Surrogate-model predictions

estimated r²SCAN+rVV10 predicts that Fm-3m LaMg3(100) on P-31c Ti3O(10-11) has an interfacial work of separation of 2.34 J m⁻².
estimated r²SCAN+rVV10 gives a Fm-3m Ir(100)/R-3m B13C2(01-12) junction an interfacial work of separation of 5.96 J m⁻².
estimated r²SCAN+rVV10 gives LiAlO2(100) (γ-LiAlO2 type) covered by Nb(110) (remark: this method failed a lab check: a work of adhesion's change between two substrates) an interfacial work of separation of 1.24 J m⁻².
estimated r²SCAN+rVV10 predicts that a Pm-3n W(100)/I-43d Sc4C3(100) junction (remark: this method failed a lab check: work of separation) has an interfacial work of separation of 4.52 J m⁻².
estimated r²SCAN+rVV10 predicts that P6/mmm VB2(10-12) on Pm-3m Ti3AlN(110) has an interfacial work of separation of 5.05 J m⁻².
estimated r²SCAN+rVV10 predicts that a P6/mmm HfB2(0001)/Fm-3m PbTe(111) junction (remark: this method failed a lab check: work of separation) has an interfacial work of separation of 2.57 J m⁻².
estimated r²SCAN+rVV10 gives a P-6m2 WN(0001)/Pm-3m HoRh(111) junction an interfacial work of separation of 4.72 J m⁻².
estimated r²SCAN+rVV10 gives an Im-3m Nb(110)/R-3m Sb2Te2Se(0001) junction (remark: this method failed a lab check: work of separation) an interfacial work of separation of 2.11 J m⁻².
estimated r²SCAN+rVV10 predicts that a Pm-3m KTaO3(110)/Cc Ga2Se3(010) junction has an interfacial work of separation of 0.98 J m⁻².
estimated r²SCAN+rVV10 predicts that a Fm-3m Ca(111)/Pm-3m Sr3SnO(110) junction has an interfacial work of separation of 0.66 J m⁻².
estimated r²SCAN+rVV10 gives a Pm-3m FeRh(100)/R-3m CuInO2(11-20) junction (remark: this method failed a lab check: work of separation) an interfacial work of separation of 2.45 J m⁻².
estimated r²SCAN+rVV10 predicts that a P-6m2 MoC(10-10)/P6_3/mmc YSF(0001) junction (remark: this method failed a lab check: work of separation) has an interfacial work of separation of 0.46 J m⁻².
estimated r²SCAN+rVV10 gives Ir(111) on Ta-ended Ta2N(10−11) (ε-Fe2N structure) (remark: this method has passed no lab check, and failed one on pairs that react) an interfacial work of separation of 5.74 J m⁻².
estimated r²SCAN+rVV10 gives Pnma PdGe(011) on I4/mmm Bi2O2Te(112) (remark: this method failed a lab check: work of separation) an interfacial work of separation of 1.13 J m⁻².
estimated r²SCAN+rVV10 predicts that a Fm-3m LaBi(100)/P-3m1 Sm2O2S(0001) junction (remark: this method failed a lab check: work of separation) has an interfacial work of separation of 0.91 J m⁻².
estimated r²SCAN+rVV10 gives a Fd-3m YRh2(111)/C2/m NbSb2(10-1) junction an interfacial work of separation of 2.57 J m⁻².
estimated r²SCAN+rVV10 predicts that a P-4m2 AlGaAs2(100) [zincblende (110)]/I-42d CuGaSe2(110) junction has an interfacial work of separation of 1.56 J m⁻².
estimated r²SCAN+rVV10 predicts that I4/mmm Li2CN2(101) on R-3m MgCN2(11-20) has an interfacial work of separation of 0.66 J m⁻².
estimated r²SCAN+rVV10 gives a P6/mmm MgB2(10-10)/P4_2/mnm TiO2(100) junction (remark: this method failed a lab check: work of separation) an interfacial work of separation of 2.06 J m⁻².
estimated r²SCAN+rVV10 predicts that a C2/m TiO(20-1)/Pmmn TaNi3(010) junction has an interfacial work of separation of 3.4 J m⁻².
estimated r²SCAN+rVV10 predicts that a P6_3/mcm Zr5Ge3(10-10)/P6_422 TaSi2(10-10) junction has an interfacial work of separation of 4.03 J m⁻².
estimated r²SCAN+rVV10 predicts that Ir(001) on Nb2O5(111) (B-type pentoxide structure) (remark: this method failed a lab check: a work of adhesion's change between two substrates) has an interfacial work of separation of 1.47 J m⁻².
estimated r²SCAN+rVV10 predicts that a Fm-3m LaN(100)/P-4m2 AlInP2(112) [zincblende (110)] junction has an interfacial work of separation of 0.72 J m⁻².
estimated r²SCAN+rVV10 predicts that a Pmmn TaNi3(001)/C2/m TaTe2(20-1) junction has an interfacial work of separation of 1.67 J m⁻².